Estimates from a network trained on simulations for known or invented materials (not first-principles results)

Calculations on Na$_2$O(110) with a Ni(001) overlayer with ML-r²SCAN+rVV10 with HSE06 band edges yield a Schottky barrier Φ$_n$ of 0.70 eV.
With ML-r²SCAN+rVV10 with HSE06 band edges, we obtain for polar orthorhombic hafnia-type ZrO$_2$(110) with a Cu(111) overlayer a Schottky barrier Φ$_n$ of 2.25 eV.
With ML-r²SCAN+rVV10 with HSE06 band edges, we obtain for KBr(001) with an In(101) overlayer a Schottky barrier Φ$_n$ of 2.29 eV.
Calculations on Li$_2$SiO$_3$(100) with a CoAl(110) overlayer with ML-r²SCAN+rVV10 with HSE06 band edges yield a Schottky barrier Φ$_n$ of 3.39 eV.